Estimates for ideal, clean interfaces

NbPd$_{3}$(112) [I4/mmm] grown on platinum(100) [Fm$\bar{3}$m] by estimated r2SCAN+rVV10 => work of separation W$_{sep}$ 4.69 J m-2
CuPd(110)–potassium chloride (110) (rock salt structure) interface by estimated r2SCAN+rVV10 (remark: this method failed a lab check: a work of adhesion's change between two substrates) => work of separation W$_{sep}$ 0.63 J m-2
tantalum diantimonide (10$\bar{1}$) [C2/m] grown on dimolybdenum carbide (101) [Pbcn] by estimated r2SCAN+rVV10 => work of separation W$_{sep}$ 2.28 J m-2
magnesium hydride (110) [P4$_{2}$/mnm] grown on thallium iodide (010) [Cmcm] by estimated r2SCAN+rVV10 => work of separation W$_{sep}$ 0.33 J m-2
TmAu(110) [Pm$\bar{3}$m] grown on AuSn(10$\bar{1}$1) [P6$_{3}$/mmc] by estimated r2SCAN+rVV10 => work of separation W$_{sep}$ 2.2 J m-2
I-4 Ni3P(110) on Cmcm YSi(010) by estimated r2SCAN+rVV10 => work of separation W$_{sep}$ 2.67 J m-2
TaMoN(001) [P4/nmm] grown on divanadium carbide (010) [Pbcn] by estimated r2SCAN+rVV10 => work of separation W$_{sep}$ 2.98 J m-2
lithium(110) [Im$\bar{3}$m] grown on Ba$_{2}$ZrS$_{4}$(001) [I4/mmm] by estimated r2SCAN+rVV10 (remark: this method failed a lab check: work of separation) => work of separation W$_{sep}$ 0.87 J m-2
HoMg(100) [Pm$\bar{3}$m] grown on HfIr$_{3}$(100) [Pm$\bar{3}$m] by estimated r2SCAN+rVV10 => work of separation W$_{sep}$ 4.74 J m-2
indium(101) [I4/mmm] grown on nickel disilicide (111) [Fm$\bar{3}$m] by estimated r2SCAN+rVV10 => work of separation W$_{sep}$ 1.3 J m-2
aluminum(100) [Fm$\bar{3}$m] grown on ThNi$_{2}$(0001) [P6/mmm] by estimated r2SCAN+rVV10 => work of separation W$_{sep}$ 4.25 J m-2
copper(110) [Fm$\bar{3}$m] grown on Ba$_{3}$W$_{2}$O$_{9}$(01$\bar{1}$2) [R$\bar{3}$c] by estimated r2SCAN+rVV10 (remark: this method failed a lab check: work of separation) => work of separation W$_{sep}$ 0.76 J m-2
P63/mmc Co(0001) on P63/mmc Be(10-11) by estimated r2SCAN+rVV10 => work of separation W$_{sep}$ 4.79 J m-2
Pm-3m TaIr3(100) on Pm-3m TiRu(100) by estimated r2SCAN+rVV10 => work of separation W$_{sep}$ 6 J m-2
trinickel silicide (110) [Pm$\bar{3}$m] grown on lanthanum yttrium oxide (100) [Pnma] by estimated r2SCAN+rVV10 (remark: this method failed a lab check: work of separation) => work of separation W$_{sep}$ 2.2 J m-2
yttrium hexaboride (110) [Pm$\bar{3}$m] grown on boron(11$\bar{2}$0) [R$\bar{3}$m] by estimated r2SCAN+rVV10 (remark: this method failed a lab check: work of separation) => work of separation W$_{sep}$ 2.5 J m-2
Fm-3m TiC(100) on I4/mcm RbN3(001) by estimated r2SCAN+rVV10 (remark: this method failed a lab check: work of separation) => work of separation W$_{sep}$ 1.12 J m-2
Ir$_{2}$Si(010) [Pnma] grown on Pd$_{3}$B(001) [Pnma] by estimated r2SCAN+rVV10 => work of separation W$_{sep}$ 3.8 J m-2
tantalum disilicide (10$\bar{1}$0) [P6$_{4}$22] grown on nickel carbide (10$\bar{1}$4) [R$\bar{3}$c] by estimated r2SCAN+rVV10 => work of separation W$_{sep}$ 5.48 J m-2
MgAg(110) [Pm$\bar{3}$m] grown on calcium oxide (100) [Fm$\bar{3}$m] by estimated r2SCAN+rVV10 (remark: this method failed a lab check: work of separation) => work of separation W$_{sep}$ 0.72 J m-2
vanadium phosphide (10$\bar{1}$0) [P6$_{3}$/mmc] grown on Ni$_{3}$Sn$_{4}$(001) [C2/m] by estimated r2SCAN+rVV10 => work of separation W$_{sep}$ 1.79 J m-2
iridium(111)–lanthanum indate (010) (orthorhombic perovskite structure) interface by estimated r2SCAN+rVV10 (remark: this method failed a lab check: a work of adhesion's change between two substrates) => work of separation W$_{sep}$ 1.99 J m-2
niobium carbide (100) [Fm$\bar{3}$m] grown on TbZn(110) [Pm$\bar{3}$m] by estimated r2SCAN+rVV10 => work of separation W$_{sep}$ 2.34 J m-2
YGe$_{3}$(021) [Cmcm] grown on indium monotelluride (111) [Fm$\bar{3}$m] by estimated r2SCAN+rVV10 => work of separation W$_{sep}$ 0.98 J m-2